Surrogate-model predictions

At the estimated r2SCAN+rVV10 level, Nb5Se4(110) [I4/m] grown on SnSe2(0001) [P-3m1] (remark: this method failed a lab check: work of separation) shows a work of interfacial separation of 0.59 J/m2.
According to estimated r2SCAN+rVV10, GaSb(100) [F-43m] grown on RbO(001) [Immm] has a work of interfacial separation of 0.33 J/m2.
At the estimated r2SCAN+rVV10 level, ScPd3(100) [Pm-3m] grown on KMgF3(100) [Pm-3m] (remark: this method failed a lab check: work of separation) shows a work of interfacial separation of 1.05 J/m2.
According to estimated r2SCAN+rVV10, PdAs2(111) [Pa-3] grown on TaB2(10-11) [P6/mmm] has a work of interfacial separation of 2.16 J/m2.
At the estimated r2SCAN+rVV10 level, Na(111) [Im-3m] grown on KN3(100) [I4/mcm] (remark: this method failed a lab check: work of separation) shows a work of interfacial separation of 0.35 J/m2.
According to estimated r2SCAN+rVV10, TaN(10-11) [P-62m] grown on AlP(110) [F-43m] (remark: this method failed a lab check: work of separation) has a work of interfacial separation of 2.12 J/m2.
At the estimated r2SCAN+rVV10 level, W(100) [Pm-3n] grown on Sc4C3(100) [I-43d] (remark: this method failed a lab check: work of separation) shows a work of interfacial separation of 4.52 J/m2.
According to estimated r2SCAN+rVV10, Ir(110) [Fm-3m] grown on InSb(100) [F-43m] (remark: this method failed a lab check: work of separation) has a work of interfacial separation of 3.29 J/m2.
According to estimated r2SCAN+rVV10, Os(0001) [P63/mmc] grown on WSe2(0001) [P63/mmc] (remark: this method failed a lab check: work of separation) has a work of interfacial separation of 1.04 J/m2.
At the estimated r2SCAN+rVV10 level, MoO2(010) [P21/c] grown on Pd3Sn(100) [Pm-3m] shows a work of interfacial separation of 1.35 J/m2.
According to estimated r2SCAN+rVV10, MnBi(10-10) [P63/mmc] grown on Ta2N(11-2-1) [P-31m] has a work of interfacial separation of 2.05 J/m2.
At the estimated r2SCAN+rVV10 level, Ag(001) on an orthorhombic perovskite-structured LaGaO3(010) substrate (remark: this method failed a lab check: a work of adhesion's change between two substrates) shows a work of separation (WoS) of 1.49 J/m2.
At the estimated r2SCAN+rVV10 level, Im-3m Cs(111) on Fm-3m TiN(100) shows a work of interfacial separation of 0.34 J/m2.
At the estimated r2SCAN+rVV10 level, Pt3Si(11-1) [C2/m] grown on Ti3AlN(100) [Pm-3m] shows a work of interfacial separation of 4.47 J/m2.
According to estimated r2SCAN+rVV10, NbPd3(112) [I4/mmm] grown on IrF3(01-12) [R-3c] (remark: this method failed a lab check: work of separation) has a work of interfacial separation of 2.28 J/m2.
At the estimated r2SCAN+rVV10 level, AgTaF6(001) [P42/mcm] grown on KCl(100) [Fm-3m] shows a work of interfacial separation of 0.54 J/m2.
At the estimated r2SCAN+rVV10 level, CoPt(001) [P4/mmm] grown on YSe(100) [Fm-3m] shows a work of interfacial separation of 2.34 J/m2.
According to estimated r2SCAN+rVV10, Te2O5(001) [P21] grown on Rb2S(111) [Fm-3m] has a work of interfacial separation of 0.69 J/m2.
At the estimated r2SCAN+rVV10 level, SrBi2O4(100) [C2/m] grown on Ba3MgNb2O9(01-11) [P-3m1] shows a work of interfacial separation of 0.72 J/m2.
At the estimated r2SCAN+rVV10 level, CoGe2(111) [Cmce] grown on Pt2Si3(10-10) [P63/mmc] shows a work of interfacial separation of 2.05 J/m2.
At the estimated r2SCAN+rVV10 level, PrHg(110) [Pm-3m] grown on Ge(111) [Fd-3m] (remark: this method failed a lab check: work of separation) shows a work of interfacial separation of 1.91 J/m2.
At the estimated r2SCAN+rVV10 level, CuAu3(111) [Pm-3m] grown on LaSn3(111) [Pm-3m] shows a work of interfacial separation of 1.97 J/m2.
According to estimated r2SCAN+rVV10, Ag(110) [Fm-3m] grown on PtS(112) [P42/mmc] (remark: this method failed a lab check: work of separation) has a work of interfacial separation of 1.62 J/m2.
According to estimated r2SCAN+rVV10, NbIr3(110) [Pm-3m] grown on HfGe2(001) [Cmcm] has a work of interfacial separation of 4.24 J/m2.